{"formula": "GaSb/Al0.9375In0.0625Sb interface on a (110) AlAs0.0625Sb0.9375 substrate", "xc": "ML-HSE06+SOC", "remark": "this method failed a lab check", "conduction band offset (In0.0625Al0.9375Sb relative to GaSb) [eV]": 0.49}
{"formula": "In0.3125Ga0.6875As0.25Sb0.75/InAs0.125P0.875 on InP(001)", "xc": "ML-HSE06+SOC", "remark": "this method failed a lab check", "conduction band offset (InAs0.125P0.875 relative to In0.3125Ga0.6875As0.25Sb0.75) [eV]": -0.25}
{"formula": "Al0.25Ga0.75As0.0625Sb0.9375/Ga0.875Al0.125Sb interface on a (110) InAs substrate", "xc": "ML-HSE06+SOC", "remark": "this method failed a lab check", "conduction band offset (Al0.125Ga0.875Sb relative to Al0.25Ga0.75As0.0625Sb0.9375) [eV]": -0.03}
{"formula": "Cd0.4375Zn0.5625Se/In0.0625Al0.1875Ga0.75As0.8125Sb0.1875 interface on a (001) GaAs substrate", "xc": "ML-HSE06+SOC", "remark": "this method failed a lab check", "conduction band offset (In0.0625Al0.1875Ga0.75As0.8125Sb0.1875 relative to Zn0.5625Cd0.4375Se) [eV]": 0.42}
{"formula": "InAs0.3125P0.6875/Al0.4375Ga0.5625As0.5Sb0.5 on GaAs0.625Sb0.375(110)", "xc": "ML-HSE06+SOC", "remark": "this method failed a lab check", "conduction band offset (Al0.4375Ga0.5625As0.5Sb0.5 relative to InAs0.3125P0.6875) [eV]": 0.67}
{"formula": "Ga0.5625In0.4375As/GaP interface on a (001) Al0.5Ga0.5As substrate", "xc": "ML-HSE06+SOC", "remark": "this method failed a lab check", "conduction band offset (GaP relative to In0.4375Ga0.5625As) [eV]": 0.36}
{"formula": "AlSb0.5P0.5/Cd0.5625Hg0.4375Se interface on a (001) In0.125Al0.875Sb substrate", "xc": "ML-HSE06+SOC", "remark": "this method failed a lab check", "conduction band offset (Hg0.4375Cd0.5625Se relative to AlP0.5Sb0.5) [eV]": -0.94}
{"formula": "Al0.1875Ga0.8125As0.5625P0.4375/Ga0.625Al0.375P interface on a (110) GaP substrate", "xc": "ML-HSE06+SOC", "remark": "this method failed a lab check", "conduction band offset (Al0.375Ga0.625P relative to Al0.1875Ga0.8125As0.5625P0.4375) [eV]": 0.00}
{"formula": "Ge0.875Sn0.125/Si0.375Ge0.625 on Ge0.9Sn0.1(110)", "xc": "ML-HSE06+SOC", "remark": "this method failed a lab check", "conduction band offset (Si0.375Ge0.625 relative to Ge0.875Sn0.125) [eV]": 0.07}
{"formula": "Ga0.6875In0.3125N/Ga0.4375Al0.5625N interface on a (10−10) Al0.3125Ga0.6875N substrate", "xc": "ML-HSE06+SOC", "remark": "this method failed a lab check", "conduction band offset (Al0.5625Ga0.4375N relative to In0.3125Ga0.6875N) [eV]": 1.36}
{"formula": "GaAs/Zn0.5Mg0.5S0.5Se0.5 interface on a (110) GaAs substrate", "xc": "ML-HSE06+SOC", "remark": "this method failed a lab check", "conduction band offset (Zn0.5Mg0.5S0.5Se0.5 relative to GaAs) [eV]": 0.22}
{"formula": "In0.1875Ga0.8125As0.25Sb0.75/In0.0625Al0.9375As0.5625Sb0.4375 interface on a (001) AlAs0.55Sb0.45 substrate", "xc": "ML-HSE06+SOC", "remark": "this method failed a lab check", "conduction band offset (In0.0625Al0.9375As0.5625Sb0.4375 relative to In0.1875Ga0.8125As0.25Sb0.75) [eV]": 0.32}
{"formula": "In0.125Al0.5Ga0.375As0.25Sb0.75/Ga0.8125Al0.1875Sb interface on a (110) InP substrate", "xc": "ML-HSE06+SOC", "remark": "this method failed a lab check", "conduction band offset (Al0.1875Ga0.8125Sb relative to In0.125Al0.5Ga0.375As0.25Sb0.75) [eV]": -0.09}
{"formula": "Ga0.3125Al0.6875As/Al0.375In0.625P interface on a (001) GaAs substrate", "xc": "ML-HSE06+SOC", "remark": "this method failed a lab check", "conduction band offset (In0.625Al0.375P relative to Al0.6875Ga0.3125As) [eV]": -0.02}
{"formula": "Zn0.9375Mg0.0625Se/AlAs0.875P0.125 on Ge(110)", "xc": "ML-HSE06+SOC", "remark": "this method failed a lab check", "conduction band offset (AlAs0.875P0.125 relative to Zn0.9375Mg0.0625Se) [eV]": 0.13}
{"formula": "In0.5625Ga0.4375As0.1875P0.8125/In0.3125Ga0.6875P on InP0.9375Sb0.0625(001)", "xc": "ML-HSE06+SOC", "remark": "this method failed a lab check", "conduction band offset (In0.3125Ga0.6875P relative to In0.5625Ga0.4375As0.1875P0.8125) [eV]": 0.13}
{"formula": "GaAs/Mg0.375Cd0.625S interface on a (110) Si substrate", "xc": "ML-HSE06+SOC", "remark": "this method failed a lab check", "conduction band offset (Cd0.625Mg0.375S relative to GaAs) [eV]": -0.35}
{"formula": "Ga0.6875In0.3125As/MgS interface on a (001) InAs0.0625P0.9375 substrate", "xc": "ML-HSE06+SOC", "remark": "this method failed a lab check", "conduction band offset (MgS relative to In0.3125Ga0.6875As) [eV]": 1.16}
{"formula": "As0.96875Si0.03125/Al0.625In0.375P interface on a (001) InP substrate", "xc": "ML-HSE06+SOC", "remark": "this method failed a lab check", "conduction band offset (In0.375Al0.625P relative to Si0.03125As0.96875) [eV]": 0.35}
{"formula": "In0.25Ga0.75As0.25P0.75/GaSb0.125As0.875 interface on a (110) GaAs substrate", "xc": "ML-HSE06+SOC", "remark": "this method failed a lab check", "conduction band offset (GaAs0.875Sb0.125 relative to In0.25Ga0.75As0.25P0.75) [eV]": -0.15}
{"formula": "AlP/Ga0.875In0.125P interface on a (110) GaP0.125Sb0.875 substrate", "xc": "ML-HSE06+SOC", "remark": "this method failed a lab check", "conduction band offset (In0.125Ga0.875P relative to AlP) [eV]": -0.18}
{"formula": "Al0.625Ga0.375As0.0625Sb0.9375/In0.875Ga0.125As0.625P0.375 interface on a (001) GaSb substrate", "xc": "ML-HSE06+SOC", "remark": "this method failed a lab check", "conduction band offset (In0.875Ga0.125As0.625P0.375 relative to Al0.625Ga0.375As0.0625Sb0.9375) [eV]": -1.20}
{"formula": "In0.375Al0.4375Ga0.1875As/Ga0.6875In0.3125As interface on a (110) GaAs substrate", "xc": "ML-HSE06+SOC", "remark": "this method failed a lab check", "conduction band offset (In0.3125Ga0.6875As relative to In0.375Al0.4375Ga0.1875As) [eV]": -0.32}
{"formula": "Hg0.25Mg0.75S0.75Te0.25/AlSb0.6875As0.3125 interface on a (001) Zn0.375Cd0.625Se substrate", "xc": "ML-HSE06+SOC", "remark": "this method failed a lab check", "conduction band offset (AlAs0.3125Sb0.6875 relative to Hg0.25Mg0.75S0.75Te0.25) [eV]": 0.70}